Estimated by a model fitted to DFT

{"compound": "bulk 2H-WS2", "system": "single O atom replacing S and Y at a site normally held by W on neighbouring sites", "method": "estimated HSE06", "binding energy when E_F lies at the conduction band's bottom [eV]": 0.74}
{"compound": "zinc-blende GaAs", "system": "N on the As site beside Br in place of one As atom", "method": "estimated HSE06", "binding energy (positive if they attract) (between neutral defects) [eV]": 0.3}
{"compound": "monoclinic Ga2O3", "system": "nearest-neighbour pair of a single Mo atom replacing Ga and one F atom in place of a host O atom", "method": "estimated HSE06", "neutral binding energy [eV]": 0.07}
{"compound": "rutile GeO2", "system": "nearest-neighbor pair of selenium replacing an oxygen atom and carbon in place of one oxygen atom", "method": "ML-predicted HSE06", "binding energy of the pair in charge state +2 [eV]": 1.52}
{"compound": "alpha-Al2O3", "space_group": "R-3c", "system": "Fe on Al's site next to a vacancy of O", "method": "ML-predicted HSE06", "binding energy associated with Fe_Al(+1) + v_O(+2) → Fe_Al–v_O(+3) [eV]": -0.53}
{"compound": "o-HfO2", "space_group": "Pca21", "system": "substitutional Ti on the Hf sublattice beside Fe substituting for Hf", "method": "ML-predicted HSE06", "energy gain upon Fe_Hf(+1) + Ti_Hf(0) → Fe_Hf–Ti_Hf(+1) [eV]": 0.11}
{"compound": "HfZrO4", "space_group": "Pc", "system": "Al substituting for Zr adjacent to Ge occupying one Hf site, an ordered alloy", "method": "estimated HSE06", "binding energy in the neutral charge state [eV]": 0.34}
{"compound": "zinc-blende SiGe", "space_group": "F-43m", "system": "Li interstitial beside Pt on the Ge site, an ordered alloy", "method": "ML-estimated HSE06", "binding energy (positive if they attract) (Pt_Ge(-2) + Li_i(+1) → Pt_Ge–Li_i(-1)) [eV]": 0.95}
{"compound": "zinc-blende GaP", "space_group": "F-43m", "system": "complex of Be replacing a Ga atom and Se replacing a P atom", "method": "ML-HSE06", "charge-neutral pair binding energy [eV]": 2.85}
{"compound": "bixbyite Y2O3", "system": "nearest-neighbor pair of an extra, interstitial Ni atom and substitutional In on the Y sublattice", "method": "ML-estimated HSE06", "reaction energy gain for In_Y(-2) + Ni_i(0) → In_Y–Ni_i(-2) [eV]": 0.67}
{"compound": "wurtzite AlN", "system": "substitutional Al on the N site next to one Mn atom in place of a host Al atom", "method": "ML-estimated HSE06", "pair binding energy (Al_N(+4) + Mn_Al(0) → Al_N–Mn_Al(+4)) [eV]": 2.6}
{"compound": "4H-SiC", "space_group": "P63mc", "system": "Sc on the Si site beside an As atom occupying a C site", "method": "ML-predicted HSE06", "binding energy (positive if they attract) (As_C(+1) + Sc_Si(0) → As_C–Sc_Si(+1)) [eV]": 0.46}
{"compound": "wurtzite ZnO", "system": "complex of carbon at an oxygen site and sulfur substituting for oxygen", "method": "ML-estimated HSE06", "binding energy of the pair in charge state -1 [eV]": 0.24}
{"compound": "tetragonal SrTiO3", "space_group": "I4/mcm", "system": "Hf on the Ti sublattice as a nearest neighbour of one Br atom in place of a host O atom", "method": "estimated HSE06", "binding energy of the +3 complex [eV]": -0.16}
{"compound": "diamond", "system": "interstitial C atom directly beside Nb at a site normally held by C", "method": "ML-HSE06", "stabilization energy of the pair in Nb_C(0) + C_i(-1) → Nb_C–C_i(-1) [eV]": 5.02}
{"compound": "bixbyite In2O3", "system": "La_In-Be_i pair", "method": "ML-HSE06", "binding energy of the pair in charge state +2 [eV]": 0.18}
{"compound": "CuAu-I ordered InGaAs2", "space_group": "P-4m2", "system": "nearest-neighbor pair of Cu in place of one Ga atom and Ca at a Ga site, an ordered alloy", "method": "ML-predicted HSE06", "neutral binding energy [eV]": 0.21}
{"compound": "bulk hexagonal BN", "system": "P_N-Ta_B pair", "method": "ML-predicted HSE06", "binding energy (positive if they attract) (Fermi level at mid-gap) [eV]": 1}
{"compound": "c-Si", "system": "interstitial H next to K on the Si sublattice", "method": "ML-HSE06", "binding energy for K_Si(-1) + H_i(-1) → K_Si–H_i(-2) [eV]": 1.46}
{"compound": "InGaZnO4", "space_group": "P2/m", "system": "nearest-neighbor pair of Si substituting for Ga and a Mg_Ga substitution, an ordered alloy", "method": "surrogate HSE06", "charge-neutral pair binding energy [eV]": 3.08}
{"compound": "rutile TiO2", "space_group": "P42/mnm", "system": "calcium in place of one titanium atom next to interstitial nickel", "method": "surrogate HSE06", "stabilization energy of the pair in Ca_Ti(-2) + Ni_i(+2) → Ca_Ti–Ni_i(0) [eV]": 0.37}
{"compound": "molybdenite (MoS2)", "space_group": "P63/mmc", "system": "nearest-neighbor pair of a missing sulfur atom and a silicon atom occupying a molybdenum site", "method": "ML-predicted HSE06", "binding energy (positive if they attract) (Si_Mo(-1) + v_S(-1) → Si_Mo–v_S(-2)) [eV]": 0.49}
{"compound": "alpha-quartz SiO2", "space_group": "P3221", "system": "nearest-neighbor pair of phosphorus at a silicon site and iodine replacing an oxygen atom", "method": "estimated HSE06", "binding energy of the 0 complex [eV]": 3.2}
{"compound": "diamond-cubic Ge", "system": "extra F atom between lattice sites paired with the Ag-on-Ge substitution at nearest-neighbour distance", "method": "ML-estimated HSE06", "Fermi-level-dependent binding energy at mid-gap [eV]": 0.4}
{"compound": "zircon (ZrSiO4)", "system": "complex of aluminum on the zirconium site and zinc at a silicon site", "method": "ML-estimated HSE06", "binding energy (attraction positive) for Al_Zr(-1) + Zn_Si(-1) → Al_Zr–Zn_Si(-2) [eV]": 0.32}
{"compound": "wurtzite GaN", "system": "extra, interstitial Cr atom beside a Mg_Ga substitution", "method": "ML-HSE06", "energy lowering upon pairing, Mg_Ga(-1) + Cr_i(+3) → Mg_Ga–Cr_i(+2) [eV]": 1.98}
{"compound": "rutile SnO2", "system": "C interstitial and an interstitial Mn atom on neighbouring sites", "method": "ML-predicted HSE06", "stabilization energy of the pair in C_i(0) + Mn_i(0) → C_i–Mn_i(0) [eV]": 1.71}
{"compound": "sinoite (Si2N2O)", "system": "Li_i interstitial beside a Te atom occupying a N site", "method": "ML-HSE06", "binding energy for all-neutral constituents [eV]": 3.16}
{"compound": "zinc-blende InP", "system": "Sn on In's site next to interstitial Cu", "method": "ML-estimated HSE06", "complex binding energy for total charge +1 [eV]": -0.29}
{"compound": "wurtzite BeO", "space_group": "P63mc", "system": "B_Be substitutional defect with the Li_i defect as its nearest neighbour", "method": "ML-estimated HSE06", "pair binding energy at total charge 0 [eV]": 2}
{"compound": "cubic BAs", "space_group": "F-43m", "system": "Cd on the B site paired with Ge on the B site", "method": "surrogate HSE06", "energy released by the reaction Cd_B(0) + Ge_B(+1) → Cd_B–Ge_B(+1) [eV]": -0.02}